Surrogate-model predictions

## Cmcm SrSn(010) on P4/mmm NbRu(101)
surrogate r2SCAN+rVV10 results
work of separation: 2 J/m²

## Nb5Te4(100) covered by HgPo(110)
surrogate r2SCAN+rVV10 results
work of separation: 0.82 J/m²

## LaGa2(0001) covered by hexagonal Co(0001)
surrogate r2SCAN+rVV10 results
work of separation: 3.47 J/m²

## Na2O(110) covered by ZrGe(001)
surrogate r2SCAN+rVV10 results
remark: this method failed a lab check: work of separation
work of separation: 1.76 J/m²

## ZrW2(110) covered by YB2(10-10)
surrogate r2SCAN+rVV10 results
work of separation: 6.37 J/m²

## Bi2SiO5(110) covered by KMgF3(110)
surrogate r2SCAN+rVV10 results
work of separation: 0.67 J/m²

## ScAlCO(01-12) covered by NaHF2(01-12)
surrogate r2SCAN+rVV10 results
work of separation: 0.84 J/m²

## BaPdS2(110) covered by YOF(0001)
surrogate r2SCAN+rVV10 results
work of separation: 0.3 J/m²

## Ibam Ba2ZnAs2(010) on P-421m BaS3(100)
surrogate r2SCAN+rVV10 results
work of separation: 0.92 J/m²

## P4/nmm BaHCl(001) on Fm-3m PbSe(111)
surrogate r2SCAN+rVV10 results
work of separation: 0.19 J/m²

## Pm-3m LaB6(111) on Pn-3m Cu2O(111)
surrogate r2SCAN+rVV10 results
remark: this method failed a lab check: work of separation
work of separation: 1.98 J/m²

## Pm-3m YAg(111) on Pm-3m TiRu(100)
surrogate r2SCAN+rVV10 results
work of separation: 3.5 J/m²

## KNdS2(0001) covered by CdF2(111)
surrogate r2SCAN+rVV10 results
work of separation: 0.38 J/m²

## Ni3N(11-21) covered by Gd2BiO2(101)
surrogate r2SCAN+rVV10 results
work of separation: 1.68 J/m²

## Fm-3m Au(100) on I-4 InPS4(100)
surrogate r2SCAN+rVV10 results
remark: this method failed a lab check: work of separation
work of separation: 0.85 J/m²

## PtS2(0001) covered by Ru(0001)
surrogate r2SCAN+rVV10 results
remark: this method failed a lab check: work of separation
work of separation: 2.04 J/m²